Q: What does ML-r²SCAN give for amorphous 36.1Bi2O3·63.9SiO2 (remark: a learned potential made the glass)?
A: The static dielectric constant is 14.

Task: estimate the ML-r2SCAN+rVV10 with HSE06 band edges result for the orthorhombic LaScO3(100)/tetragonal InGaP2(100) [zincblende (110)] heterointerface.
Answer: valence band offset (LaScO3 relative to InGaP2) -2.7 eV

Task: estimate the ML-r2SCAN+U result for the (101) surface plane of cesium vanadium tungsten oxide CsVWO6 (#74).
Answer: E_vac − E_VBM 5.8 eV

Task: estimate the ML-r2SCAN+rVV10 with HSE06 band edges result for the orthorhombic MoO3(100)/hexagonal CaAgAs(10-10) heterointerface.
Answer: valence band offset (MoO3 relative to CaAgAs) -3.2 eV

Q: What does ML-r2SCAN+rVV10 give for amorphous P12Ti12Te47S29 (remark: a learned potential made the glass)?
A: The ΔEf is -0.3 eV atom⁻¹.

Task: estimate the ML-HSE06 result for amorphous As65Mg31Al4 oxynitride with 27% N (remark: a learned potential made the glass).
Answer: estimated band gap including tail states 3.6 eV

Task: estimate the ML-r2SCAN+rVV10 result for CeHf3Te3P16Se (Cc).
Answer: estimated bandgap energy 0.0 eV

Q: What does ML-r2SCAN+rVV10 give for amorphous Ta77Nb15Si8 oxide (remark: a learned potential made the glass)?
A: The ΔEf is -3.0 eV atom⁻¹.

Task: estimate the ML-r2SCAN+rVV10 result for monolayer ZrS2 on Nb(110).
Answer: unrelaxed separation energy per unit area 2.9 J/m2

Q: What does ML-r2SCAN+rVV10 give for C16H10FBr3O2Zn (#68) (remark: without LO-TO splitting)?
A: The top zone-centre optical mode is 3224 1/cm.

Task: estimate the ML-r2SCAN+rVV10 result for the francium rubidium thallium fluoride Fr2RbTlF6 (#225).
Answer: formation energy from the elements -2.7 eV atom⁻¹

Task: estimate the ML-r²SCAN result for amorphous SiO2/HfO2 with an oxide layer of 75% C and 25% Nd (remark: a learned potential made the glass; this method failed a lab check; the HfO2 is largely crystalline).
Answer: ΔVT -0.59 V